Estimates from a network trained on simulations (not calculations)

BaAg2SiF8 in P2/m by ML-r2SCAN meta-GGA -> maximum phonon wavenumber 791 1/cm
C12H12CdBr2N2O2 in P-1 by ML-r²SCAN+rVV10 -> maximum phonon wavenumber 3348 1/cm
Ba6Ca6Sb3As8P in P-62m by ML-r²SCAN+rVV10 -> maximum phonon wavenumber 274 1/cm
scheelite-type CaZnF4 by ML-r2SCAN meta-GGA -> maximum phonon wavenumber 532 1/cm